At the ML-r2SCAN+rVV10 with HSE06 band edges level, a film of BaSrTi2O6 (110) [I4mm] [perovskite (100)] on CuInSe2 (110) [I-42d] shows a valence-band edge of BaSrTi2O6 above that of CuInSe2 of -2.35 eV.
At the ML-HSE06 level, Sr6Sc2B4O15 (C2) shows an estimated band gap of 5.84 eV.
At the ML-r2SCAN level, VNi2Ga/AlP (001) shows an interface energy of 0.65 J/m².
At the ML-r2SCAN level, the a-ZrO2–Bi3Cr interface (remark: a learned potential made the glass) shows an unrelaxed Wad of 0.32 J/m².
According to ML-r2SCAN, the (010) surface plane of Na2MnO3 (sodium manganese oxide) (Cc, no. 9) has an ionization energy of 3.60 eV.
At the ML-r2SCAN level, neutral v_Fe in HfFeGe (hafnium iron germanide) (Pnma, no. 62) (Fe-rich conditions) shows a formation energy of 1.20 eV.
At the ML-r2SCAN level, the In–Pt antisite pair in PdPtIn2 intermetallic (Fm-3m, no. 225) (charge: 0) shows an energy cost of swapping two nearby atoms of 1.21 eV.
According to ML-r2SCAN with HSE06 band edges, Ta5As4/6H-SiC (0001) (remark: this method failed a lab check) has an Ec − EF at the interface of 0.80 eV.
According to ML-HSE06, CoAl5(BO3)6 (P-3, no. 147) has an estimated band gap of 4.47 eV.
According to ML-r2SCAN+rVV10, a-Sb21Se61Si18 (remark: a learned potential made the glass) has a Young's modulus E of 15.3 GPa.
At the ML-r2SCAN+rVV10 level, Pb5SeS4 (R-3m, no. 166) shows an estimated band gap of 0.64 eV.
At the ML model of a dielectric-dependent hybrid + SOC level, the interface of PbZr0.25Ti0.75O3 with K0.5Na0.5NbO3 (substrate: Sr0.5Pb0.5Hf0.75Ti0.25O3(001)) (remark: this method failed a lab check) shows a valence-band edge of PbZr0.25Ti0.75O3 above that of K0.5Na0.5NbO3 of 0.70 eV.
According to ML-r2SCAN+rVV10, 1L-ZrS3 contacted by AuAl2 (111) has a work per unit area to rigidly separate the interface of 1.83 J/m².
At the ML-PBEsol level, the (110) surface of Co3Ni5 (Fd-3m) shows a WF of 4.84 eV.
At the ML-r2SCAN with HSE06 band edges level, N_S in NaFeS2 (sodium iron sulfide) (I4/mcm, no. 140) (growth conditions giving the lowest defect formation energy) (remark: further charges may be stable) shows a ΔHf (EF = E_VBM + Eg/2) of 2.75 eV.
At the ML-r2SCAN level, the (010) surface plane of Y3MgRuPt2Zn2 (Amm2, no. 38) shows a WF of 3.25 eV.
According to ML-r2SCAN+rVV10, a BiGaO3 (010) [Pcca]/La4Ti3O12 (10-14) [R-3] stack (remark: this method failed a lab check) has a work of separation per unit area of 1.01 J/m².
According to ML-r2SCAN, SrAs3P9Pt7 (C222_1, no. 20) has a formation energy from the elements of -0.72 eV/atom.
At the ML-r2SCAN with HSE06 band edges level, ScRh/β-Ga2O3 (-201) (remark: this method failed a lab check) shows an Ec − EF at the interface of -0.27 eV.
According to ML-r2SCAN+rVV10, a-Ga0.5N0.5 (mass density 2.717 g cm⁻³) (remark: a learned potential made the glass) has a Young's modulus E of 217 GPa.
According to ML-r2SCAN+rVV10 with HSE06 band edges, a film of CuAlS2 (110) [I-42d] on ZrO2 (100) [P4_2/nmc] has a valence-band edge of CuAlS2 above that of ZrO2 of 3.17 eV.
At the ML-r2SCAN level, V2Br3 (vanadium bromide) (C2/c, no. 15) shows an estimated band gap of 1.86 eV.
At the ML model of the study of a defect (r2SCAN+rVV10, against HSE06's band edges) level, H_i in Fr3DySb2S8 (C2/c, no. 15) (remark: further charges may be stable) shows a defect formation energy E_f (EF at midgap, most favorable chemical potentials) of 1.07 eV.
According to ML-r2SCAN with HSE06 band edges, Au_Sn in RbSn2(PO4)3 (R-3, no. 148) (growth conditions giving the lowest defect formation energy) (remark: further charges may be stable) has a ΔHf (EF = E_VBM + Eg/2) of 2.86 eV.
At the ML-r2SCAN+rVV10 with HSE06 band edges level, 1L-PtTe2 contacted by CoSi2 (111) (remark: this method failed a lab check) shows an Ec − EF at the interface of 0.87 eV.
According to ML-r2SCAN, the (31-1) surface plane of Ga2Zn2In3 intermetallic (C2/m, no. 12) has a surface energy of 0.44 J/m².
According to ML-r2SCAN, TiRh3/CdSe (10-10) has an interface energy of 0.69 J/m².
At the ML-r2SCAN level, the a-SiO2–BeMn interface (remark: a learned potential made the glass; this method failed a lab check) shows a gate electrode EWF of 3.98 eV.
At the ML-HSE06 level, Mg4UON4 (I4/m, no. 87) shows a formation energy from the elements of -1.45 eV/atom.
According to ML-r2SCAN, NbS/GaN (0001) has an interface energy of 0.95 J/m².
At the ML-r2SCAN+rVV10 with HSE06 band edges level, a film of BaSnO3 (100) [Pm-3m] on InGaP2 (100) [P-4m2] [zincblende (110)] shows a valence-band edge of BaSnO3 above that of InGaP2 of -2.08 eV.
According to ML-r2SCAN+rVV10 with HSE06 band edges, a film of CdO (100) [Fm-3m] on CuGaS2 (110) [I-42d] has a valence-band edge of CdO above that of CuGaS2 of -1.05 eV.